Machine-learning estimates, not calculations

ML-DFT-HSE06 gives the As$_{O}$-La$_{Hf}$ complex in ferroelectric orthorhombic HfO$_{2}$ a binding energy (energy released on pairing) for neutral pair from neutral constituents of 2.38 eV.
ML-predicted DFT-HSE06 predicts that the P$_{Al}$-Zr$_{Al}$ complex in alpha-Al$_{2}$O$_{3}$ (R-3c) has a binding energy (energy released on pairing) for neutral pair from neutral constituents of 1.55 eV.